Neural-network predictions (not first-principles results):

When hexagonal V2AlC(0001)/orthorhombic SrSn(010) is calculated with ML-r²SCAN+rVV10 (remark: this method failed a lab check), the work of separation is 1.79 J/m^2.
When Ca and Ba on each other's sites in BaCa2LaPt (space group P4/mmm) (charge: 0) is calculated with ML-DFT (r2SCAN), the swap energy ΔE_swap for two nearby atoms is 0.28 eV.
When Pt5Ga3 on GaN(10-10) is calculated with ML-r²SCAN with HSE06 band edges (remark: this method failed a lab check), the φBn is 1.14 eV.
When In3TlSe5 (space group No. 12) is calculated with ML-DFT (r2SCAN), the optical dielectric constant is 8.0.
When Pt9MnSc2 (space group No. 123) is calculated with ML-DFT (r2SCAN), the plasma frequency is 4.46 eV.
When WCs2S4 (space group No. 62) is calculated with ML-r²SCAN+rVV10 (remark: without LO-TO splitting), the highest optical phonon frequency at Γ is 496 cm^-1.
We ran ML-RPBE on a (132)-oriented surface of Cu2WGe2 (space group No. 63) and found that its Cl adsorption energy (RPBE) is -1.12 eV.
When ZrO2 with a PdTa overlayer is calculated with ML-DFT (r2SCAN) (remark: a learned potential made the glass), the unrelaxed Wad is 2.61 J/m^2.
When the Al0.125Ga0.875As0.4375Sb0.5625/InxGa1−xAs (x = 0.375) interface on a (001) GaAs0.3125Sb0.6875 substrate is calculated with ML-HSE06 with spin–orbit coupling (remark: this method failed a lab check), the VBO (Al0.125Ga0.875As0.4375Sb0.5625 − In0.375Ga0.625As) is 0.24 eV.
We ran ML-hybrid DFT (HSE06) on interstitial S in RbPt2VS4 (space group Ama2) (remark: further charges may be stable) and found that its (−1/0) CTL above the VBM is 1.49 eV.
When melt-quenched amorphous Si0.4Sc0.35Y0.15Al0.1O1.11N0.39 is calculated with ML-DFT (r2SCAN) (remark: a learned potential made the glass), the estimated energy gap including band tails is 3.34 eV.
When melt-quenched amorphous Sn0.42Zn0.36In0.22O1.53 is calculated with ML-r²SCAN+rVV10 (remark: a learned potential made the glass), the formation energy E_f is -1.71 eV per atom.